Compound & Symmetry & Method & Permittivity at 633 nm (ε2) \\
\hline
In-Pt-Pd-Bi compound In2Pt3PdBi4 & P-4m2, tetragonal & ML-r²SCAN+rVV10 & 22.6 \\
molybdenum iron zinc nitride MoFe2ZnN & P4/mmm, tetragonal & ML-r²SCAN & 22.8 \\
Zr4C2SbS & P-6m2, hexagonal & ML-r²SCAN & 16.1 \\
Hf-Ni compound Hf4Ni3 & I4/mmm, tetragonal & ML-r²SCAN & 19.9 \\
Pu2N2S & I4/mmm, tetragonal & ML-r²SCAN & 7.1 \\
Hf4PdAg & P4/mmm & ML-r²SCAN & 22.3 \\
yttrium gold germanide YAuGe & Imm2, orthorhombic & ML-r²SCAN & 19.4 \\
Ca3MgAl & Cmcm & ML-r²SCAN & 9.0 \\
Ca-Al-Ga-Cu compound Ca12Al5Ga9Cu6 & Immm, orthorhombic & ML-r²SCAN & 20.6 \\
Fe-Y-Al compound Fe2YAl & Immm, orthorhombic & ML-r²SCAN & 18.1 \\
Ti-Mo-Al compound Ti4MoAl3 & P4/mmm, tetragonal & ML-r²SCAN & 28.4 \\
Pd-Ni-Au compound Pd3NiAu3 & R-3, rhombohedral & ML-r²SCAN & 18.1 \\
manganese iron gallium nitride Mn6FeGaN2 & P4/mmm, tetragonal & ML-r²SCAN & 17.2 \\
Sc3Ag9Po2Bi30 & Amm2, orthorhombic & ML-r²SCAN & 27.3 \\
W-Sc-Ag compound WScAg4 & C2/m, monoclinic & ML-r²SCAN & 19.1 \\
Ti4Nb4Pt & I4/mmm & ML-r²SCAN & 26.1 \\
Ni-Sc-Ag compound NiSc2Ag & P4/mmm, tetragonal & ML-r²SCAN & 7.1 \\
zinc iron arsenide ZnFe2As2 & I4/mmm, tetragonal & ML-r²SCAN & 22.5 \\
Ir-Nb-Sn compound Ir2NbSn & I4/mmm, tetragonal & ML-r²SCAN & 20.5 \\
Mg-Ag-Ga compound MgAgGa2 & P4/mmm, tetragonal & ML-r²SCAN & 21.7 \\
scandium zinc telluride Sc3ZnTe2 & Immm, orthorhombic & ML-r²SCAN+rVV10 & 10.8 \\
Y3Ge2Al7 & Cmmm & ML-r²SCAN & 28.2 \\
Ir-W-Cu compound Ir4WCu3 & I4/mmm, tetragonal & ML-r²SCAN & 34.7 \\
Na8Sn & I4/mmm & ML-r²SCAN & 6.7 \\
Ge2TeO & R-3m & ML-r²SCAN+rVV10 & 30.4 \\
V16SiAs4Pt3C8 & I-4m2 & ML-r²SCAN & 23.5 \\
Nb3Cr2Ga12Pd4W13 & I-4, tetragonal & ML-r²SCAN & 28.4 \\
magnesium palladium platinum silicide Mg2Pd2Pt4Si & I4/mmm, tetragonal & ML-r²SCAN & 25.9 \\
Cu-Ba-In compound CuBa2In6 & P6/mmm, hexagonal & ML-r²SCAN & 16.3 \\
Ta-Mg-Ni compound TaMg14Ni & P4/mmm, tetragonal & ML-r²SCAN & 24.2 \\
Ba4Zn6In2SiGe7 & P4mm, tetragonal & ML-r²SCAN & 21.1 \\
palladium platinum antimonide Pd3Pt4Sb & I4/mmm, tetragonal & ML-r²SCAN & 23.9 \\